Estimated by a model fitted to DFT

Crystal; Method; Remark; Work of separation [J/m²]
Rh(001) in contact with TiB(210); estimated r2SCAN+rVV10; this method has passed no lab check, and failed one on pairs that react; 5.43
cubic Cu3VS4(110) covered by cubic ZrW2(110); estimated r2SCAN+rVV10; this method failed a lab check: work of separation; 3.4